- non-crystalline InGeTeSe (atomic ratio In:Ge:Te:Se = 20:11:9:60): ML-r2SCAN with HSE06's shift (remark: a learned potential made the glass; this method failed a lab check) estimated Tauc gap 1.34 eV
- LaGa in P21/m: ML-r2SCAN estimated band gap 0.00 eV
- non-crystalline Zn₄₆.₉Al₂.₅O₅₀.₆: ML-r2SCAN+rVV10 (remark: a learned potential made the glass) Young's modulus 88 GPa
- amorphous Si75Ti14Co11 oxide: ML-r2SCAN (remark: a learned potential made the glass) static dielectric constant 5.14
- Rb₂BaOs₂O₇ in #15: ML-r2SCAN hole mass 5.0 m_e
- HfMoGa in Pnma, (112) surface: ML-r2SCAN work function 4.30 eV
- non-crystalline Si₂₀.₅Al₉.₃Y₆.₁O₆₄.₁: ML-HSE06 (remark: a learned potential made the glass) estimated gap with tail states 5.80 eV
- HgZn(SCAs)₄ in #82: ML-r2SCAN electron effective mass 0.92 electron masses
- NaCl(100)/BaSnO₃(100) heterojunction, fit 3: ML-r2SCAN+rVV10 with HSE06 band edges valence offset (film less substrate) -0.44 eV
- SiSeS in P21/c, P on Si's site: ML-r2SCAN+rVV10 with HSE06 band edges (remark: further charges may be stable) transition level above valence band (+1/0) 1.91 eV
- Mn₃Te₂O in #194: ML-r2SCAN+rVV10 estimated band gap 0.54 eV
- Cu(110)/1L-MoSe₂ junction: ML-r2SCAN+rVV10 with HSE06 band edges (remark: this method failed a lab check) electron barrier 0.59 eV
- GeIrTe in #4: ML-r2SCAN static dielectric constant 25.4
- Co₂IrPd in #123: ML-r2SCAN plasma energy in r2SCAN 5.83 eV
- BaPtS3 in P63/mmc: ML-r2SCAN (remark: without LO-TO splitting) highest zone-center phonon 376 cm⁻¹
- Cs₂RbTbCl₆ in #225: ML-r2SCAN+rVV10 (remark: without LO-TO splitting) highest zone-center phonon 293 cm⁻¹